crystalline HfWN2/amorphous HfO2 gate stack, interfacial oxygen 2 nm⁻² by ML-DFT-r2SCAN (remark: a learned potential made the glass) → work of adhesion W_ad for rigid separation 4.21 J m-2
MgSc6AlSi2Sn2 in C2 by ML-DFT-r2SCAN → free-carrier plasma frequency 2.06 eV
BeAl2CdP2SeS in Cm, Se on Al's site by ML-DFT-HSE06 (remark: further charges may be stable) → (0/+1) CTL above the VBM 1.19 eV
NbN(100)/ML BiOI contact by ML-r2SCAN+rVV10 with HSE06 band edges (remark: this method failed a lab check) → barrier height Φ_Bn -0.77 eV
Gd2Rb2SeS3 in Cm by ML-r2SCAN+rVV10 → predicted band gap 2.41 eV
MnGeO4 in Pnma, (110) surface, from the bulk band edges by ML-DFT-r2SCAN → ionisation energy 8.12 eV
MnPt2Sr2 in R3m by ML-DFT-HSE06 → predicted band gap 0.00 eV
V3CrFeNa3O12 in Ia-3 by ML-DFT-r2SCAN → conduction-band effective mass 10.1 mₑ
Ta2Ba2O7 in Imma by ML-DFT-r2SCAN → direction-averaged coefficient of linear thermal expansion (CLTE) at 300 K 8.4 ppm/K
NiCoAlBe3Sc2 in P4/mmm, (110) surface by ML-RPBE → E_ads(Cl) from RPBE -2.24 eV
lithium tetrachloroaluminate in P21/c, (10-2) surface, from the bulk band edges by ML-DFT-HSE06 → ionisation energy 9.01 eV
Au(111) on YSi(111) (CrB structure) by ML-r2SCAN+rVV10 (remark: this method failed a lab check) → interface separation energy 2.41 J m-2
Si7GeO15 in P4mm, (102) surface, from the bulk band edges by ML-r2SCAN+U → ionisation energy 7.22 eV
W(110) on TaN(110) (rock salt structure) by ML-r2SCAN+rVV10 (remark: this method failed a lab check) → interface separation energy 4.81 J m-2
RbPtS2O8 in P-1, temp. 300 K by ML-DFT-r2SCAN → isotopically pure κ_ph 1.32 W/m·K
VAl3Mn13C4 in C2/m by ML-DFT-r2SCAN → free-carrier plasma frequency 1.81 eV
Au2SrSi2 in I4/mmm by ML-DFT-r2SCAN (remark: without LO-TO splitting) → maximum zone-center phonon frequency (no LO-TO splitting) 375 cm⁻¹
YNiCuGa2 in I-4m2, (100) surface by ML-DFT-r2SCAN → specific surface energy 1.43 J m-2
Au3Cu/CdS(0001) by ML-DFT-r2SCAN → specific interface energy γ_i 0.62 J m-2
Gd3NO3 in C2/c by ML-DFT-r2SCAN → m_h* 2.72 mₑ
Sn2InPd2 in P4/mbm, (201) surface by ML-BEEF-vdW, on RPBE's structures → E_ads of CO (BEEF-vdW) -0.54 eV
P4/mmm NbIr(101)/I4/mcm KN3(112) stack by ML-r2SCAN+rVV10 (remark: this method failed a lab check) → work of separation per unit area 1.23 J m-2
P4/mmm CuAu(001)/P4/nmm Bi2OS2(001) stack by ML-r2SCAN+rVV10 (remark: this method failed a lab check) → work of separation per unit area 1.68 J m-2
GeAsSe in C2/m, point defect O(Se) by ML-DFT-HSE06 (remark: further charges may be stable) → (0/+1) CTL above the VBM 0.07 eV
La3BO3N2 in Pnma by ML-DFT-r2SCAN → B_0 131 GPa
a-As30Ga8Se62 by an ML model of a learned potential → density 4.34 g cm⁻³
Y7Co2Si3Ru2 in P-4m2 by ML-r2SCAN+rVV10 → predicted band gap 0.00 eV
RhIrHo in P-62m, neutral point defect V(Ho), Ho-rich chemical potentials by ML-DFT-r2SCAN → ΔE_f 4.79 eV
a-Si0.77Y0.23O1.515N0.247 by ML-r2SCAN with HSE06's shift (remark: a learned potential made the glass; this method failed a lab check) → predicted Tauc-plot optical bandgap 5.59 eV
Im-3m W(110)/R-3m HgIn(11-20) stack, coincidence cell 3 by ML-r2SCAN+rVV10 (remark: this method failed a lab check) → work of separation per unit area 2.77 J m-2
Mg3BeTe4 in P1 by ML-r2SCAN+rVV10 → E_f -0.84 eV/atom
PtIr2Ba6 in Immm by ML-DFT-r2SCAN → predicted band gap 0.00 eV